Estimates for ideal, clean interfaces

| Crystal | Theory | Remark | Result |
|---|---|---|---|
| Fm-3m PrH2(111) on Fm-3m PaN(111) | ML-predicted r2SCAN+rVV10 | - | ideal work of separation (W_sep) 2.1 J/m² |
| RbI(110)/cubic C(110) | ML-predicted r2SCAN+rVV10 | - | ideal work of separation (W_sep) 0.4 J/m² |
| TmMg(100)/Cu3Al(001) | ML-predicted r2SCAN+rVV10 | - | ideal work of separation (W_sep) 2.9 J/m² |
| HoTl(111)/NdCd(110) | ML-predicted r2SCAN+rVV10 | - | ideal work of separation (W_sep) 1.9 J/m² |
| I4/mcm Zr2Si(001) on P-3m1 Co2AlSi2(0001) | ML-predicted r2SCAN+rVV10 | - | ideal work of separation (W_sep) 4.1 J/m² |
| film of Co(0001) on OsO2(110) (rutile type) | ML-predicted r2SCAN+rVV10 | this method has passed no lab check, and failed one on pairs that react | separation work 2.6 J/m² |
| ScGe(010)/CuAlTe2(110) | ML-predicted r2SCAN+rVV10 | this method failed a lab check: work of separation | ideal work of separation (W_sep) 1 J/m² |
| Fe3Al2Si4(010)/RbI(110) | ML-predicted r2SCAN+rVV10 | this method failed a lab check: work of separation | ideal work of separation (W_sep) 0.5 J/m² |